Estimated by a model fitted to DFT

At the surrogate HSE06 level, diffusing As interstitials carrying total charge +1 in Al2O3 (R-3c) (corundum) shows a migration enthalpy of 2.14 eV.
At the ML-predicted r2SCAN level, phosphorus migration by the vacancy mechanism in SiO2 (P3221) (α-quartz, on O's site, paired with a vacancy of O, charge -1) shows an energy barrier for diffusion (excluding formation) of 4.74 eV.
According to estimated r²SCAN, vanadium migration by the interstitial mechanism in TiO2 (P42/mnm) (rutile, charge +3) has a migration barrier of 1 eV.
At the ML-predicted r2SCAN level, the Ta interstitial carrying total charge +4 in zinc-blende GaP shows a kinetic barrier to long-range diffusion of 2.1 eV.